Estimates, from a fitted model

For each compound: ML-estimated compression modulus [GPa]; ML-estimated Debye characteristic temperature [K]; ML-estimated indentation hardness [gigapascals]; ML-estimated T_m [kelvins]
La2N3 100 325 7.7 1700
NdPO3 110 398 6.7 1600
S2ONi8.1Cu0.9 160 354 3.51 1300
LiCo0.98Pb0.02O2 160 623 8.1 1700
FeSbS4 41 281 2.43 960
Au2Se 51 84.1 0.66 950
Sr2EuSbO6 130 405 8.7 2200
HfSe4Ge (space group I41/a, No. 88) 59 230 2.89 1300
Sr8Tl3N8 58 259 3.23 1200
SrZrB3F15 22 279 2.88 560
LaBi2 53 157 1.62 1400
Zr0.08Ti0.92B2 250 1160 26.1 3400
Al0.445Ga0.445B2 160 691 13.7 1400
Co5Cl2O12 64 365 4.08 1100
Zr0.9Ti0.1C 220 716 26.7 3500
In0.692Pd0.7632Ni0.0848Te0.46 77 181 2.93 1000
EuMnBr 28 181 1.56 1200
Au0.92Pd0.08 170 172 1.51 1300
B1.7Al0.93In0.3 140 611 10.3 1500
Zn3Te2 44 208 1.32 1100
H2Ir2O5Sr (space group C2/m, No. 12) 110 316 7.1 1300
RbCuBr3 15 136 0.76 710
SrPtF6 26 203 2.19 820
OTi2 (space group P-31m, No. 162) 190 621 10.1 2300